Estimated by a model fitted to DFT

ML-estimated HSE06 gives a pair made of a F-on-O substitution and an interstitial C atom in baddeleyite-type hafnium(IV) oxide (remark: shallow levels aren't counted) a trap level E_t − E_v (+2/+3) of 2.6 eV.